Formula  Symmetry  Functional  Result
AlLuO<sub>3</sub> (111)  Ibca, no. 73  an ML model of the study of adsorption in HSE06+D4 (starting from r²SCAN's structures)  adsorption energy ΔE_F calculated with HSE06+D4 0.0 eV
W<sub>6</sub>Pt<sub>3</sub>Se (10-11)  R32, no. 155  ML-r2SCAN  r²SCAN adsorption energy of H -0.9 eV